Co₂O(PO₄) (C2/c) by ML-r2SCAN+U and HSE06 => highest infrared-active longitudinal optical mode frequency 1157 cm-1
Pt₃MoO₈ (R3̄m) by ML-r2SCAN+rVV10 => root-mean-square Fermi velocity 1.6 ×10⁵ m/s
Ba₃MgP₆SN₁₂ (P2₁) by ML-HSE06 hybrid DFT => reflectance in the transparent region below the gap 0.11
Ca4V2P3N3 (Cm) by ML-r2SCAN meta-GGA => estimated minimum direct band gap with spin-orbit coupling 0.7 eV
RbDyTe₂ (R3̄m), at 300 K by ML-r2SCAN+rVV10 => mode-heat-capacity-weighted average anharmonic linewidth as a percentage of frequency 1.4
rubidium hexabromoplatinate (P2₁/c) by ML-r2SCAN+rVV10 => estimated minimum direct band gap 1.6 eV
Mg₃₂ZnV₇O₄₀ (P4/m) by ML-r2SCAN+U => maximum magnetic moment on an individual atom 2.3 μB
Ba₄AsPO (I4/mmm) by ML-r2SCAN meta-GGA => estimated V(∂Eg^dir/∂V) 1.6 eV
glassy Zr₀.₄₆Sc₀.₂₅Nb₀.₁₈Y₀.₁₁O₁.₉₁ by ML-r2SCAN+rVV10 (remark: a learned potential made the glass) => average bond distance 2.13 Å
Dy₂O₂(O₂) (P3̄m1) by ML-r2SCAN+U+rVV10 => elastic modulus (E) 131 GPa
C6F21Cl3N2 (P21) by ML-r2SCAN with spin–orbit coupling => valence-band spin-splitting coefficient α 0.063 eV Å
Mg(0001) in contact with BN(110) (zinc blende type) by ML-r2SCAN+rVV10 => metal–substrate distance 2.2 Å
Si12H16I2CuN2O3 (P-1) by ML-r2SCAN+rVV10 => V/N 15 Å³ per atom
BaCa₂Ga (Cmcm) by ML-r2SCAN meta-GGA => DOS at the Fermi level (SOC included) 0.34 per eV per atom
Ca₇Pd₂Ag₂ (Imm2) by ML-r2SCAN meta-GGA => largest principal value of ωp 3.5 eV
LiInF₄ (C2/c) by ML-r2SCAN meta-GGA => V/N 12 Å³ per atom
MnCrFeHO₄ (P2/c) by ML-r2SCAN meta-GGA => energy width of the spin-wave spectrum 82 meV
C8H16O2NiS2 (C2/c) by ML-r2SCAN with spin–orbit coupling => valence-band spin-splitting coefficient α 0.000 eV Å
InRu4Ga4 (P-3m1) by ML-r2SCAN meta-GGA => absorptive part ε2 of the interband dielectric function averaged from 800 to 2500 nm 26
Sr2Sn2Sb3P (C2) by ML-r2SCAN+rVV10 and r2SCAN => mean LO phonon frequency ωLO 18 meV
Y₆Pt₂Ag (Immm) by ML-r2SCAN meta-GGA => imaginary dielectric function ε2 (interband only) at 3 eV 8
Hf₈Nb₄SiSb₂C₉ (Imma) by ML-r2SCAN+rVV10 => root-mean-square Fermi velocity 4.0 ×10⁵ m/s
La₂SnGe₄IrPd₃Rh₅ (R3m) by ML-r2SCAN meta-GGA => estimated electronic band gap Eg with SOC included 0.0 eV
Ti₆Ga₂CO (Fm3̄m) by ML-r2SCAN meta-GGA => real permittivity ε′ at 633 nm 12